compound; symmetry; theory; surface energy per unit area [J m-2]
VMo(211) surface; Fd-3m; ML-DFT-r2SCAN; 3.20